Approximate values from a learned model for materials that may not exist (not simulated directly)

Q: What does ML-r2SCAN+rVV10 give for amorphous Nb0.46Ta0.31Al0.23O2.27 (remark: a learned potential made the glass)?
A: The density is 5.12 g/cm³.

Task: estimate the ML-r2SCAN result for amorphous Fe76Co17Ga7 (remark: a learned potential made the glass).
Answer: density 7.83 g/cm³

Q: What does ML-r2SCAN+rVV10 give for amorphous Si0.63Al0.31B0.06O1.81 (remark: a learned potential made the glass)?
A: The density is 2.35 g/cm³.

Task: estimate the ML-r2SCAN+rVV10 result for amorphous silicon zirconium oxynitride (Zr/(Si+Zr) = 0.35, N/(N+O) = 0.38) (remark: a learned potential made the glass).
Answer: density 3.72 g/cm³

Q: What does ML-r2SCAN+rVV10 give for amorphous Ge0.36Si0.28S0.36 (remark: a learned potential made the glass)?
A: The density is 3.19 g/cm³.

Q: What does ML-r2SCAN give for Ni0.75Nb0.13Co0.12 glass (remark: a learned potential made the glass)?
A: The density is 9.05 g/cm³.

Task: estimate the ML-r2SCAN result for Co0.77Hf0.03B0.2 glass (remark: a learned potential made the glass).
Answer: density 8.79 g/cm³

Q: What does ML-r2SCAN+rVV10 give for amorphous As0.69Sb0.2S0.11 (remark: a learned potential made the glass)?
A: The density is 4.98 g/cm³.

Q: What does ML-r2SCAN+rVV10 give for amorphous Si0.56Y0.36Bi0.08O1.78 (remark: a learned potential made the glass)?
A: The density is 4.03 g/cm³.

Q: What does ML-r2SCAN+rVV10 give for amorphous silicon boron phosphorus oxynitride (B/(Si+B+P) = 0.28, P/(Si+B+P) = 0.16, N/(N+O) = 0.55) (remark: a learned potential made the glass)?
A: The density is 2.57 g/cm³.

Task: estimate the ML-r2SCAN+rVV10 result for amorphous Ge48Te30Se22 (remark: a learned potential made the glass).
Answer: density 5.22 g/cm³

Task: estimate the ML-r2SCAN+rVV10 result for amorphous Hf0.36La0.29Al0.25Y0.1O1.68 (remark: a learned potential made the glass).
Answer: density 6.70 g/cm³

Q: What does ML-r2SCAN+rVV10 give for amorphous aluminum silicon oxynitride (Si/(Al+Si) = 0.2, N/(N+O) = 0.12) (remark: a learned potential made the glass)?
A: The density is 3.03 g/cm³.

Task: estimate the ML-r2SCAN+rVV10 result for amorphous Hf0.77Ta0.2Al0.03O2.08 (remark: a learned potential made the glass).
Answer: density 9.08 g/cm³

Task: estimate the ML-r2SCAN+rVV10 result for amorphous Si53Y25Mg18B4 oxide (remark: a learned potential made the glass).
Answer: density 3.31 g/cm³

Q: What does ML-r2SCAN+rVV10 give for amorphous Ge9In9Se68Te14 (remark: a learned potential made the glass)?
A: The density is 4.78 g/cm³.

Task: estimate the ML-r2SCAN+rVV10 result for amorphous Al0.36Zr0.31Nb0.23Si0.1O1.94 (remark: a learned potential made the glass).
Answer: density 4.27 g/cm³

Task: estimate the ML-r2SCAN+rVV10 result for amorphous Zn0.42Sc0.32Si0.26O1.42 (remark: a learned potential made the glass).
Answer: density 4.03 g/cm³

Task: estimate the ML-r2SCAN+rVV10 result for amorphous Ge₂₄Te₁₇Se₃₁H₂₈ (at.%) (remark: a learned potential made the glass).
Answer: density 4.41 g/cm³

Task: estimate the ML-r2SCAN+rVV10 result for amorphous Si0.9B0.1O1.95 (remark: a learned potential made the glass).
Answer: density 2.17 g/cm³

Task: estimate the ML-r2SCAN+rVV10 result for amorphous Si0.38As0.62 (remark: a learned potential made the glass).
Answer: density 3.93 g/cm³

Task: estimate the ML-r2SCAN+rVV10 result for amorphous Ti0.64Sc0.36O1.82 (remark: a learned potential made the glass).
Answer: density 3.92 g/cm³

Task: estimate the ML-r2SCAN+rVV10 result for amorphous Ti53Co47 oxide (remark: a learned potential made the glass).
Answer: density 4.55 g/cm³

Q: What does ML-r2SCAN give for amorphous Co74B18Hf8 (remark: a learned potential made the glass)?
A: The density is 9.39 g/cm³.